- CaLa6In14Co4 (No. 123): ML-DFT-r2SCAN product of resistivity and electron mean free path along the most favourable axis 27.1 ×10⁻¹⁶ Ω m²
- Hf3Cu2Ge3 (No. 63): ML-DFT-r2SCAN product of resistivity and electron mean free path along the most favourable axis 16.3 ×10⁻¹⁶ Ω m²